Rough figures, taken from calculations and perturbed at random

monoclinic HfO2 (P21/c), complex formed by nitrogen incorporated on the oxygen sublattice and nitrogen incorporated on the oxygen sublattice by approximate HSE -> binding energy (positive if they attract) (N_O(0) + N_O(+2) → N_O–N_O(+2)) 3.19 eV
cubic In2O3, complex formed by germanium incorporated on the indium sublattice and nitrogen incorporated on the oxygen sublattice by approximate HSE -> transition level above valence band (+3/0) 1.62 eV